# Learned estimates of DFT results for possibly hypothetical materials (not calculations)

We ran ML-r²SCAN+rVV10 on hexagonal SSb (space group P-62m, hexagonal) (absolute temperature 300 K) and found that its median speed of heat-carrying phonons is 1.54 km s⁻¹. We ran ML-r2SCAN meta-GGA on trigonal Pd3LaGe (space group P-3c1, trigonal) and found that its 12 component of the elastic stiffness tensor in Voigt notation is 92 GPa. We ran ML-r2SCAN meta-GGA on tetragonal TaZr2ScO (space group P4/mmm, tetragonal) and found that its interband ε2 at 1.25 eV is 31.0. We ran ML-r2SCAN meta-GGA on orthorhombic PdFe14Ge (space group Cmmm, orthorhombic) and found that its Fermi-level spin polarization magnitude is 42.3 %. We ran ML-r2SCAN meta-GGA on rhombohedral InZn5 (space group R32, rhombohedral) and found that its Young's modulus E is 56 GPa. We ran ML-r²SCAN+rVV10 on orthorhombic WTiO5 (space group P212121, orthorhombic) and found that its net magnetic moment μ is 0.000 μB/atom. We ran ML-r2SCAN meta-GGA on trigonal BaHfP2O8 (space group P-3, trigonal) and found that its energy distance from the lowest conduction band to the next is 0.17 eV. We ran ML-r2SCAN meta-GGA on rhombohedral Pt8PdCaSr2 (space group R-3m, rhombohedral) and found that its unscreened free-carrier plasma energy ħω_p is 3.43 eV.